Approximate values: calculated results with some random noise added.

The approximate r2SCAN (VASP, relaxed) ΔΦ$_{Bn}$ for P for Si in plane 5 (site 3, with 4 Si as neighbours) at a contact of amorphous Co0.50Si0.50 on Si, sample 2 is about -1.2 eV.
[approximate r2SCAN with HSE06 band edges] The E$_c$ − E$_F$ at the interface for a vanadium nitride contact on InAlP$_2$ (110) (remark: this method failed a lab check: a barrier's change between two contacts on one III–V crystal; this method failed a lab check: a barrier's change between two nitrides or other such compounds on Si or Ge) is 1.5 eV.
If you need the metastable (3+/2+) level relative to the valence band maximum for F$_{\mathrm{O}}$–S$_{\mathrm{O}}$ in baddeleyite-type HfO$_2$ (remark: a level of F_O–S_O may be missing), approximate DFT-HSE06 gives about 2.25 eV.
If approximate DFT-r2SCAN is used for migration of the beryllium interstitial in GaN (P6$_3$mc, no. 186, wurtzite, +2 charge state), the resulting upper limit of the migration energy for three-dimensional diffusion is 1.9 eV.
Approximate DFT-HSE06 | Ti$_{\mathrm{Hf}}$–V$_{\mathrm{Si}}$ in zircon-type HfSiO$_4$ (remark: Ti_Hf–v_Si can rearrange into a lower defect) | metastable (2−/3−) level's depth below the conduction band minimum | about 4.49 eV
What does approximate DFT-HSE06 give for the ΔE$_m$ for migration in the (0 0 1) plane of V$_{\mathrm{O}}$-mediated Cl$_{\mathrm{O}}$ diffusion in La$_2$O$_3$ (P$\bar{3}$m1, no. 164, hexagonal, +1 charge state) (remark: If the spin changes on the way, to 2 unpaired electrons, the barrier in r2SCAN could be as low as 2.40 eV; If the spin changes on the way, to 2 unpaired electrons, the barrier in HSE06 could be as low as 2.57 eV)? about 2.6 eV.
